ML estimates for materials that may not exist (not first-principles results):

beryllium monosulfide (BeS) (space group F-43m, cubic), beryllium-site aluminum, under the most favorable growth conditions for the defect by ML-r2SCAN with HSE06 band edges (remark: further charges may be stable) → formation energy (EF = Eg/2) 0.03 eV
AcO16Se3VZn3 (space group I4_1/amd, tetragonal), hydrogen interstitial defect, under the most favorable growth conditions for the defect by ML-r2SCAN with HSE06 band edges (remark: further charges may be stable) → formation energy (EF = Eg/2) 0.30 eV
Sn2SiTe3 (space group Cc), Te vacancy, in the growth that favours it most by ML-r2SCAN+rVV10 with HSE06 band edges (remark: further charges may be stable) → formation energy (EF = Eg/2) 1.61 eV
Ba3W2O9 (space group R-3c), K on Ba's site, in the growth that favours it most by ML-r2SCAN with HSE06 band edges (remark: further charges may be stable) → formation energy (EF = Eg/2) 0.14 eV
Ag2CuO4P (space group P1, triclinic), copper-site magnesium by an ML model of the study of a defect (r2SCAN, against HSE06's band edges) (remark: further charges may be stable) → ΔHf of the defect at EF = E_VBM + Eg/2 in its most favorable growth limit 0.96 eV
BeS4Zn3 (space group I-42m, tetragonal), zinc-site lithium, under the most favorable growth conditions for the defect by ML-r2SCAN with HSE06 band edges (remark: further charges may be stable) → formation energy (EF = Eg/2) -0.38 eV
barium tritelluride (BaTe3) (space group P-42_1m, tetragonal), tellurium-site oxygen, under the most favorable growth conditions for the defect by ML-r2SCAN+rVV10 with HSE06 band edges (remark: further charges may be stable) → formation energy (EF = Eg/2) 1.51 eV
Ga3O14SbSi2Sr3 (space group P321, trigonal), carbon interstitial defect by an ML model of the study of a defect (r2SCAN, against HSE06's band edges, with one trapped carrier's self-interaction removed) (remark: further charges may be stable) → ΔHf of the defect at EF = E_VBM + Eg/2 in its most favorable growth limit 3.63 eV
B2C2Ca (space group I4/mcm, tetragonal), calcium-site lanthanum, under the most favorable growth conditions for the defect by ML-r2SCAN with HSE06 band edges (remark: further charges may be stable) → formation energy (EF = Eg/2) -0.47 eV
Be2Sn2As3P (space group C2), Mo on As's site, in the growth that favours it most by ML-r2SCAN with HSE06 band edges (remark: further charges may be stable) → formation energy (EF = Eg/2) 3.31 eV
Ag2HgSeSiTe3 (space group Cm, monoclinic), mercury-site calcium, under the most favorable growth conditions for the defect by ML-r2SCAN+rVV10 with HSE06 band edges (remark: further charges may be stable) → formation energy (EF = Eg/2) 0.89 eV
BiAlIrO6 (space group P312), Si on Al's site, in the growth that favours it most by ML-r2SCAN with HSE06 band edges (remark: further charges may be stable) → formation energy (EF = Eg/2) 0.54 eV
MgN2Zr (space group I4_1/amd, tetragonal), nitrogen-site sulfur, under the most favorable growth conditions for the defect by ML-r2SCAN with HSE06 band edges (remark: further charges may be stable) → formation energy (EF = Eg/2) 1.31 eV
CsAg5Te3 (space group P42/mnm), Ni on Ag's site, in the growth that favours it most by ML-r2SCAN+rVV10 with HSE06 band edges (remark: further charges may be stable) → formation energy (EF = Eg/2) 0.71 eV
FeP6Pt (space group P2/c, monoclinic), gold interstitial defect by an ML model of the study of a defect (r2SCAN, against HSE06's band edges) (remark: further charges may be stable) → ΔHf of the defect at EF = E_VBM + Eg/2 in its most favorable growth limit 3.58 eV
RbSn2P2S9 (space group P21/c), P vacancy, in the growth that favours it most by ML-r2SCAN+rVV10 with HSE06 band edges (remark: further charges may be stable) → formation energy (EF = Eg/2) 1.35 eV
CsCuPuSe3 (space group Cmcm, orthorhombic), selenium-site nitrogen, under the most favorable growth conditions for the defect by ML-r2SCAN+rVV10 with HSE06 band edges (remark: further charges may be stable) → formation energy (EF = Eg/2) 2.36 eV
ZnCdSn2Rh4O12 (space group P23), Cl on O's site, in the growth that favours it most by ML-r2SCAN with HSE06 band edges (remark: further charges may be stable) → formation energy (EF = Eg/2) 1.74 eV
potassium metagallate (KGaO2) (space group R-3m, rhombohedral), fluorine interstitial defect by an ML model of the study of a defect (r2SCAN, against HSE06's band edges) (remark: further charges may be stable) → ΔHf of the defect at EF = E_VBM + Eg/2 in its most favorable growth limit 3.38 eV
O16Sn7Ti (space group Immm, orthorhombic), titanium-site aluminum, under the most favorable growth conditions for the defect by ML-r2SCAN with HSE06 band edges (remark: further charges may be stable) → formation energy (EF = Eg/2) 0.91 eV
scandium orthoaluminate (ScAlO3) (space group Pnma, orthorhombic), sulfur interstitial defect by an ML model of the study of a defect (r2SCAN, against HSE06's band edges, with one trapped carrier's self-interaction removed) (remark: further charges may be stable) → ΔHf of the defect at EF = E_VBM + Eg/2 in its most favorable growth limit 8.12 eV
O25Ta9V (space group I-4, tetragonal), tantalum-site molybdenum, under the most favorable growth conditions for the defect by ML-r2SCAN with HSE06 band edges (remark: further charges may be stable) → formation energy (EF = Eg/2) -0.32 eV
ordered Mg0.5Zn0.5S (space group Pmc2_1, orthorhombic), magnesium self-interstitial, under the most favorable growth conditions for the defect by ML-r2SCAN with HSE06 band edges (remark: further charges may be stable) → formation energy (EF = Eg/2) 1.56 eV
AsNbO5 (space group P4/n, tetragonal), chlorine interstitial defect, under the most favorable growth conditions for the defect by ML-r2SCAN with HSE06 band edges (remark: further charges may be stable) → formation energy (EF = Eg/2) 3.15 eV